Pb4SnS5 [No. 166]; ML-r2SCAN+rVV10; estimated bandgap energy: 0.26 eV
interface between Ti3Au and O-terminated diamond(111); ML-r2SCAN with HSE06 band edges (remark: this method failed a lab check); Schottky barrier Φ_n: 3.25 eV
LaFeO3(001) on an Al(100) substrate; ML-r2SCAN+rVV10 (remark: this method failed a lab check); work per unit area to separate the interface into two free surfaces: 2.01 J/m^2
Ca4IrZr12 [No. 229]; ML-r2SCAN meta-GGA; bulk modulus B_0: 66 GPa
In12Ga4Ir2O15 [No. 34]; ML-r2SCAN meta-GGA; estimated bandgap energy: 1.28 eV
CsP2H3Se3O15 [No. 14]; ML-r2SCAN meta-GGA; high-frequency relative permittivity: 2.68
Sr2CuAgN [No. 123], (100)-oriented surface; ML-r2SCAN meta-GGA; workfunction: 2.60 eV
Hf5Si3 on Si(111), with segregated Be; ML-r2SCAN meta-GGA; interface energy E_int: 0.93 J/m^2
Ru2MnSn [Fm-3m], (111) surface; ML-r2SCAN meta-GGA; specific surface energy: 2.43 J/m^2
Al8Ba9Se12 [I-42d], (312) surface; ML-r2SCAN meta-GGA; IP: 3.20 eV
Sr(BrO3)2 [No. 205], (110)-oriented surface, from the bulk band edges; ML-HSE06 hybrid DFT; IP: 8.65 eV
Ge0.4Zr0.33La0.27O1.86 glass; ML-r2SCAN meta-GGA (remark: a learned potential made the glass); static dielectric constant: 16.7
Cs2PbCl3F [No. 71], (011)-oriented surface; ML-r2SCAN+rVV10; specific surface energy: 0.21 J/m^2
HgBe2Te3 [Fdd2], temperature: 300; ML-r2SCAN+rVV10; isotopically pure average lattice thermal conductivity at 300 K (r2SCAN, BTE): 2.36 W/m-K
Dy2TeS2 [No. 62], (100)-oriented surface; ML-r2SCAN+rVV10; specific surface energy: 0.69 J/m^2
interface between VP and InP(001); ML-r2SCAN with HSE06 band edges (remark: this method failed a lab check); Schottky barrier Φ_n: 0.41 eV
Rb5Ag42 [No. 147]; ML-r2SCAN+rVV10; estimated bandgap energy: 0.00 eV
interface between TiRu and AlGaAs2(110); ML-r2SCAN meta-GGA; interface energy E_int: 1.15 J/m^2
amorphous Ba45Ti43Ta12 oxide; ML-r2SCAN+rVV10 (remark: a learned potential made the glass); material density: 5.10 g/cm3
amorphous Si87Al13 oxide; ML-r2SCAN+rVV10 (remark: a learned potential made the glass); formation energy: -2.98 eV per atom
ZrSi2O6 [C2/c]; ML-r2SCAN meta-GGA; static dielectric constant: 7.6
interface between BeCu and CdZnTe2(001); ML-r2SCAN with HSE06 band edges (remark: this method failed a lab check); Schottky barrier Φ_n: 0.67 eV
AlGaAs (Al fraction 0.875)/GaAsP (P fraction 0.5) heterostructure grown on In0.5625Ga0.4375P(001); ML-HSE06 with spin–orbit coupling (remark: this method failed a lab check); valence band offset E_v(Al0.875Ga0.125As) − E_v(GaAs0.5P0.5): -0.39 eV
InGaAs (In fraction 0.6875)/In0.1875Al0.8125As0.5Sb0.5 heterostructure grown on InP(001); ML-HSE06 with spin–orbit coupling (remark: this method failed a lab check); valence band offset E_v(In0.6875Ga0.3125As) − E_v(In0.1875Al0.8125As0.5Sb0.5): -0.07 eV
W [No. 223], Mg in dilute solid solution; ML-r2SCAN meta-GGA; ΔH_sol (elemental solute reference): 1.41 eV
K3Cu3P2 [No. 2], (001)-oriented surface; ML-r2SCAN meta-GGA; specific surface energy: 0.31 J/m^2
PdSnTe4 [No. 10]; ML-r2SCAN meta-GGA; G-modulus: 18.4 GPa
YInSe3 [R3m], (01-12) surface; ML-r2SCAN meta-GGA; specific surface energy: 0.46 J/m^2
β-Al1.25In0.25Ga0.5O3/β-(Al0.375Ga0.625)2O3 heterostructure grown on β-AlIn0.25Ga0.75O3(−201); an ML model of a dielectric-dependent hybrid with spin–orbit coupling (remark: this method failed a lab check); valence band offset E_v(β-Al1.25In0.25Ga0.5O3) − E_v(β-Al0.75Ga1.25O3): 0.01 eV
CuMnCr4Te8 [F-43m]; ML-r2SCAN+rVV10; formation energy: -0.42 eV per atom
In0.25Al0.75As0.8125P0.1875/Al0.9375Ga0.0625P0.625Sb0.375 heterostructure grown on InP(001); ML-HSE06 with spin–orbit coupling (remark: this method failed a lab check); valence band offset E_v(In0.25Al0.75As0.8125P0.1875) − E_v(Al0.9375Ga0.0625P0.625Sb0.375): -0.29 eV
Sn(100) contact to single-layer arsenene; ML-r2SCAN+rVV10; work of adhesion W_adh for rigid separation: 0.40 J/m^2